ML-DFT-r2SCAN gives TiGa2ZnO6 in C2/m a rigidity modulus of 54 GPa.

ML-DFT-r2SCAN predicts that amorphous boron phosphorus strontium oxide (P/(B+P+Sr) = 0.26, Sr/(B+P+Sr) = 0.12) (remark: a learned potential made the glass) has a static dielectric constant of 5.15.

ML-DFT-r2SCAN predicts that Ca2Sr3Si5As10 in I-42d has a mean κ_lat at 300 K with no phonon–isotope scattering (r2SCAN phonon BTE) of 0.59 W/mK.

an ML model of the study of adsorption in HSE06 (starting from r2SCAN's structures) predicts that the (110) surface of Ag3Ge2 in Ibam has an O adsorption energy (HSE06) of 0.99 eV.